Within ML-DFT (r2SCAN), rhombohedral CoRh2Pt2 in R-3m, #166 is found to have a hydrostatic bulk modulus of 251 GPa.

Within ML-r²SCAN+rVV10, the CuAu(101)/Pd2Si(10−11) interface is found to have a spacing of 1.75 Å.

triclinic Mg12H11FO4S in P-1, #2 was studied in ML-r²SCAN+rVV10 shifted to the HSE06 gap, where its refractive index at long wavelengths equals 1.85.

tetragonal NiCu2Au4 in I4/mmm, #139 was studied in ML-DFT (r2SCAN), where its cohesive energy equals 3.71 eV/atom.